Estimated by a model fitted to DFT

Q: What does surrogate r2SCAN+rVV10 give for HfMo2 (111) on top of Ti3O (10-10)?
A: The work of separation is 4.75 J/m².

Task: estimate the surrogate r2SCAN+rVV10 result for MgCu2 (100) on top of LaMg3 (100).
Answer: work of separation 2.22 J/m²

Q: What does surrogate r2SCAN+rVV10 give for P63/mmc Ti2AlC(0001) on Pm-3m TiRu(100)?
A: The work of separation is 5.08 J/m².

Q: What does surrogate r2SCAN+rVV10 give for Cu2GeTe3 (010) on top of CuMnAs (100)?
A: The work of separation is 1.06 J/m².

Task: estimate the surrogate r2SCAN+rVV10 result for Pm-3m TbMg(100) on I4/mcm Ir3Si(001).
Answer: work of separation 4.73 J/m²

Q: What does surrogate r2SCAN+rVV10 give for Fm-3m YB12(111) on P63/mmc Ti2AlN(0001)?
A: The work of separation is 8.59 J/m².

Q: What does surrogate r2SCAN+rVV10 give for Pm-3m ScPt3(111) on I4/mmm TiGa3(101)?
A: The work of separation is 3.67 J/m².

Q: What does surrogate r2SCAN+rVV10 give for Tl (10-11) on top of Pd2Si (10-10)?
A: The work of separation is 1.87 J/m².

Task: estimate the surrogate r2SCAN+rVV10 result for Os (10-10) on top of Cu2ZnSnS4 (100) (remark: this method failed a lab check: work of separation).
Answer: work of separation 2.52 J/m²

Q: What does surrogate r2SCAN+rVV10 give for CdBr2 (0001) [4H polytype] on top of YVO4 (110)?
A: The work of separation is 0.22 J/m².

Q: What does surrogate r2SCAN+rVV10 give for LaBi (100) on top of BaAg5 (10-10)?
A: The work of separation is 1.09 J/m².

Task: estimate the surrogate r2SCAN+rVV10 result for NbP (103) on top of Ca3SnO (110) (remark: this method failed a lab check: work of separation).
Answer: work of separation 1.27 J/m²